# Surrogate-model predictions for known or invented materials

At the ML-HSE06 on a learned potential's paths level, migration of the scandium interstitial in orthorhombic SrCaSc2O5 (Pnma) (ion charge: 2, path: the easiest) shows a migration energy of 1.5 eV. According to ML-HSE06 on a learned potential's paths, Ca migration by the vacancy mechanism in CaWO4 (C2/c) (charge: 3, path: the easiest) has a migration energy of 1.6 eV. At the ML-HSE06 on a learned potential's paths level, migration of the sodium interstitial in monoclinic Na2Cu(VO3)4 (P21/c) (ion charge: 1, path: the easiest) shows a migration energy of 0.4 eV. According to ML-r2SCAN on a learned potential's paths, vacancy-mediated calcium self-diffusion in monoclinic Ca3(BO3)(PO4) (Cm) (ion charge: 2, path: the easiest) has a migration energy of 1.1 eV.